# Learned estimates of DFT results for possibly hypothetical materials

According to ML-r2SCAN, a neutral vanadium-site vacancy in VSi2 (Immm, No. 71) (V-rich) has a change in total magnetization of 0.0 μB.

At the ML-r2SCAN level, Rh2SnSc4 (R-3m, No. 166) shows a ν of 0.35.

According to ML-HSE06 with spin–orbit coupling, Sb2TeS2 (R3m) has an electron DOS effective mass of 0.6 mₑ.

At the ML-r2SCAN+rVV10 with HSE06 band edges level, the HfN(100)/Ba2PdF6(100) interface (remark: this method failed a lab check) shows a p-type SBH of 2.9 eV.

According to ML-r2SCAN, IrTi3Mg4O12 (P4/m, No. 83) has a hole effective mass in the ab plane of 6 mₑ.

At the ML-r2SCAN level, Sn2BiZr6 (P-62m, No. 189) shows a total solar absorptance of an opaque surface of 45 %.

According to ML-HSE06 with spin–orbit coupling, In0.4375Ga0.5625As0.9375P0.0625/Al0.0625Ga0.9375As0.375Sb0.625 on GaAs(001) has an estimated E_g(Al0.0625Ga0.9375As0.375Sb0.625) of 0.8 eV.

At the ML-r2SCAN+U level, NiSb3O6 (Pc, No. 7) shows a maximum atomic magnetic moment μ_max of 1.7 μB.

According to ML-r2SCAN, MgTi2O10As2 (P21/c, No. 14) (at 300 K) has a heat capacity at constant volume (C_v) of 2.4 MJ/(m³ K).

At the ML-r2SCAN level, Er2Ni5Ge3 (Cmc21) shows an rms electron group velocity at E_F of 2.5 ×10⁵ m/s.

According to ML-r2SCAN, Ca5BaO6 (C2/m, No. 12) has a longitudinal sound velocity of 6.9 km/s.

According to ML-r2SCAN shifted to the HSE06 gap, TaLaON2 (P21/c, No. 14) has an ideal solar cell efficiency η (thickness L = 0.5 μm, direct absorption) of 14 %.

At the ML-r2SCAN shifted to the HSE06 gap level, Ag4SiO4 (P42/n, No. 86) shows a refractive index along the c axis at 589 nm of 2.4.

According to ML-r2SCAN+rVV10, B4AsP3 (Pmn21, No. 31) (at 300 K) has a phonon thermal diffusivity of 88 mm²/s.

At the ML-r2SCAN level, Bi4Mg9Sr (I4/mcm, No. 140) (remark: probably metallic, and in good metals electrons carry most of the heat) shows a minimum lattice thermal conductivity κ_min of 0.42 W m-1 K-1.

According to ML-r2SCAN with HSE06 band edges, a Sn atom occupying an O lattice site in In2Y4O9 (P-3c1, No. 165) (remark: further charges may be stable) has a transition level ε(0/-) measured down from the CBM of 1.1 eV.

At the ML-r2SCAN+U level, GeMnF4 (I4/mcm, No. 140) shows a m*_h,∥c of 4 mₑ.

According to ML-r2SCAN+rVV10, CeCsS2 (R-3m, No. 166) has an energy of zero-point lattice vibrations of 26 meV/atom.

According to ML-r2SCAN, PtIr4Nb5 (P4/mmm, No. 123) has a vibrational Helmholtz free energy at 298 K of -28 meV/atom.

According to ML-r2SCAN with HSE06 band edges, an O-site vacancy in RuZrO4 (I41md, No. 109) (in the growth that favours it most) (remark: further charges may be stable) has a formation energy E_f of the defect with charge 0 for a Fermi level at the top of the valence band of 2.3 eV.

At the ML-r2SCAN+rVV10 shifted to the HSE06 gap level, C16H18Cl2N2OZn (P-1, No. 2) shows a refractive index at a wavelength of 589 nm of 1.9.

According to ML-r2SCAN, Ni4Cu3NaO12 (Im-3, No. 204) has an average interband contribution to Im(ε) in the 800–2500 nm range of 15.

At the ML-r2SCAN level, Cr12Fe6ReIr2Pt15 (P21/m) shows a cohesive energy E_c including the spin-orbit interaction of 5.0 eV per atom.

According to ML-r2SCAN, RhTe (P63/mmc, No. 194) has an elastic constant C33 of 204 GPa.

At the ML-r2SCAN level, Li4Na9Ge2Se3F15 (Cmce, No. 64) shows a Young's modulus E of 54 GPa.

At the ML-r2SCAN level, Al2Ru2BaC (P4/mmm, No. 123) shows a Pugh ratio (K/G) of 1.3.

According to ML-r2SCAN, Se3RhAl3Sn2 (P-62m, No. 189) has an incompressibility K of 53 GPa.

According to ML-r2SCAN, Sr2SbN (Cmcm, No. 63) has an absorption cross section per unit volume of a small sphere in water from 700 to 1350 nm of 5.2 μm²/μm³.

At the ML-r2SCAN with spin–orbit coupling level, CdAcAsSe (Pmmn, No. 59) shows an α (VB spin splitting) of 0.000 eV Å.

At the ML-r2SCAN level, Mn4Zr3Mg6Sm3 (C2/m, No. 12) shows a real part ε_1 of the complex permittivity for 633 nm light of -4.

At the ML-r2SCAN shifted to the HSE06 gap level, RbNa3Li12Si4O16 (I4/m) shows an estimated offset of the absorption onset above the band gap of 0.66 eV.

At the ML-r2SCAN+rVV10 shifted to the HSE06 gap level, C13H15BrF4As2 (Cc, No. 9) shows an estimated offset of the absorption onset above the band gap of 0.04 eV.